# Neural-network predictions for possibly hypothetical materials

Calculations on AlGeO4Rb (Pna21) with ML-DFT-HSE06 yield a high-frequency relative permittivity of 2.47. Calculations on the lithium hafnium titanium oxide Li4HfTiO6 (C2/c) with ML-r2SCANh yield a high-frequency relative permittivity of 3.81. Calculations on the calcium copper chromium selenide CaCuCrSe3 (P21/m) with ML-DFT-HSE06 yield a high-frequency relative permittivity of 8.5. With ML-r2SCAN+U and HSE06, we obtain for the magnesium nickel manganese oxide Mg2NiMnO4 (P42nm) a high-frequency relative permittivity of 3.96. Calculations on the actinium oxide Ac2O3 (Cm) with ML-DFT-r2SCAN yield a high-frequency relative permittivity of 4.12. Calculations on MnZrSb2O8 (Cmmm) with ML-DFT-HSE06 yield a high-frequency relative permittivity of 4.11. With ML-HSE06, on the structure from r2SCAN+rVV10, we obtain for InPSeS3 (P1) a HSE06 electronic dielectric constant of 5.40. Calculations on the lithium copper tantalum oxide Li4CuTaO6 (C2) with ML-DFT-r2SCAN yield a high-frequency relative permittivity of 5.32. With ML-HSE06, on the structure from r2SCAN+rVV10, we obtain for AsPS (P21/c) a HSE06 electronic dielectric constant of 7.20. With ML-DFT-HSE06, we obtain for Ge2MoO6Se (P1) a high-frequency relative permittivity of 3.80. With ML-r2SCAN+U and HSE06, we obtain for BaMgCoF6 (C2/c) a high-frequency relative permittivity of 2.08. Calculations on W5Re2O22 (C2) with ML-DFT-HSE06 yield a high-frequency relative permittivity of 4.14. Calculations on the silver yttrium sulfide Ag3YS3 (P21/c) with ML-DFT-r2SCAN yield a high-frequency dielectric constant ε∞ (r2SCAN) of 7.58. Calculations on the sodium nickel carbide Na2NiC6 (P4/mmm) with ML-DFT-HSE06 yield a high-frequency relative permittivity of 3.65. With ML-DFT-HSE06, we obtain for Se3Sn4Te (P213) a high-frequency relative permittivity of 14.9. Calculations on Ge7O21PbW3 (R-3) with ML-DFT-HSE06 yield a high-frequency relative permittivity of 4.02. Calculations on C2SiTi (P3m1) with ML-DFT-HSE06 yield a high-frequency relative permittivity of 10.2. Calculations on the lanthanum palladium sulfide La2PdS5 (P21/c) with ML-r2SCAN and r2SCAN+rVV10 yield a high-frequency relative permittivity of 9.4. With ML-DFT-HSE06, we obtain for the sodium strontium tantalum oxide NaSr8Ta3O15 (P63/m) a high-frequency relative permittivity of 3.77. Calculations on the rubidium gadolinium cadmium telluride RbGdCdTe3 (Cmcm) with ML-r2SCAN and r2SCAN+rVV10 yield a high-frequency relative permittivity of 6.24. Calculations on the lithium gallium cobalt sulfide Li10GaCo2S9 (P21/m) with ML-DFT-HSE06 yield a high-frequency relative permittivity of 4.76. With ML-r2SCAN+U and HSE06, we obtain for the calcium manganese fluoride CaMnF5 (C2/c) a high-frequency relative permittivity of 2.15. With ML-r2SCAN and r2SCAN+rVV10, we obtain for Cd3S8Se4Y6 (P3) a high-frequency relative permittivity of 6.69. Calculations on the magnesium cadmium oxide MgCdO2 (Pmc21) with ML-r2SCAN and r2SCAN+rVV10 yield a high-frequency relative permittivity of 3.78. With ML-DFT-HSE06, we obtain for NaCd2AlS4 (I-42m) a high-frequency relative permittivity of 4.42. With ML-DFT-r2SCAN, we obtain for Na7La2I3Cl10 (P42/m) a high-frequency relative permittivity of 2.95. Calculations on Be2CaMn2P4Sr (Pmma) with ML-HSE06, on the structure from r2SCAN yield a HSE06 electronic dielectric constant of 8.5. With ML-DFT-r2SCAN, we obtain for Pb3Ga3Ge2SbO14 (P321) a high-frequency relative permittivity of 4.07. With ML-r2SCAN+U and HSE06, we obtain for Co2SnCF14 (P-1) a high-frequency relative permittivity of 2.30. With ML-DFT-HSE06, we obtain for YbScF6 (P4212) a high-frequency relative permittivity of 2.12. With ML-r2SCAN+U and HSE06, we obtain for the cobalt yttrium indium oxide CoYIn2O6 (R3) a high-frequency relative permittivity of 4.50. Calculations on CInLi2O2Sc (R3m) with ML-DFT-r2SCAN yield a high-frequency relative permittivity of 6.98.